Estimates, from a fitted model

Short answer: ML-estimated band gap of RbSn0.1Ge0.9Br3 is 2.05 eV.

NaH2F3 exhibits an ML-estimated enthalpy of formation of -2.15 eV per atom.

Exercise 4. Use the fact that the ML-estimated Debye temperature of tetragonal Ho-Al-Pd compound Ho2AlPd2 (P4/mbm) is 251 K.

Inset: dysprosium magnesium phosphide (DyMg3P3); ML-estimated shear modulus μ = 46.7 gigapascals.

strontium ytterbium fluoride (SrYbF5) is characterized by a room-temperature ML-estimated thermal conductivity of 1.4 W/(m K).

So the ML-estimated thermal conductivity k of LaAs0.8Bi0.2 is 1.36 W/(m K).

Ag2S3 is characterized by a room-temperature ML-estimated formation energy of -0.07 eV/atom.

Quick answer: CsLiCl2 has a room-temperature ML-estimated melting point of 720 K.